However they are worded, all statements below give machine-learned estimates of the named method's results, not calculations or measurements. Some random noise has been added.

Entry for a defect pair of a Na substitutional on Si and an interstitial O atom (Na_{Si}–O_{i}) in zinc-blende Si0.5Ge0.5 (alloy with ordered site occupancy): ML-estimated hybrid DFT (HSE06) binding energy (neutral defects, positive = bound) = 1.4 eV.
For the association energy (neutral pair from neutral constituents, positive if bound) of B on Si's site next to Pt on Zr's site in ZrSiO4 (I41/amd), ML-estimated hybrid DFT (HSE06) yields 1.61 eV.
Method: ML-estimated r2SCAN+rVV10; property: separation energy per unit area (after relaxation, impurity kept on the side that minimizes the energy); structure: Ru(0001) in contact with RuO2(110) across an interface containing 1.2e15 F atoms per square centimetre (remark: this method has passed no lab check, and failed one on pairs that react); value: 1.1 J/m2.
Estimated interfacial dopant segregation energy for the Pd interstitial at the interface of a-Ta0.8B0.2O2.3 on Si3Ge(001) (remark: an idealized interface; a learned potential made the glass) (ML-estimated DFT (r2SCAN)): about -0.31 eV.
